Surrogate-model predictions

crystal, theory, remark, work of separation [J/m²]
BaAl2O4(0001) [P6_322] covered by K3Sb(0001) [P6_3/mmc], surrogate r2SCAN+rVV10, -, 0.91
Rh(001) on a rock salt-structured SrO(110) substrate, surrogate r2SCAN+rVV10, this method failed a lab check: a work of adhesion's change between two substrates, 1.72
VTc(100) [Pm-3m] covered by YB6(111) [Pm-3m], surrogate r2SCAN+rVV10, -, 3.75
Pm-3m NdB6(111) on P-62m Pd2Ge(11-21), surrogate r2SCAN+rVV10, -, 1.91
AgGaSe2(110) [I-42d] covered by YSi(111) [Cmcm], surrogate r2SCAN+rVV10, this method failed a lab check: work of separation, 1.38
Cmcm CaAg(111) on Pm-3m ScAl3(110), surrogate r2SCAN+rVV10, -, 1.68
Sr3V2O8(0001) [R-3m] covered by LaRu2(111) [Fd-3m], surrogate r2SCAN+rVV10, this method failed a lab check: work of separation, 1.71
Pt(001) on B-ended Mo2B(001) (CuAl2 structure), surrogate r2SCAN+rVV10, "this method has passed no lab check, and failed one on pairs that react", 4.97
YGe(111) [Cmcm] covered by Ti(0001) [P6_3/mmc], surrogate r2SCAN+rVV10, -, 2.87
Pm-3m NdCd(110) on Pmmn Ag3Sn(100), surrogate r2SCAN+rVV10, -, 1.88
Aem2 Ta3S2(010) on Pm-3m TbHg(100), surrogate r2SCAN+rVV10, -, 2.33
I4/mcm TiSb2(110) on P4/mmm MnPt(001), surrogate r2SCAN+rVV10, -, 2.78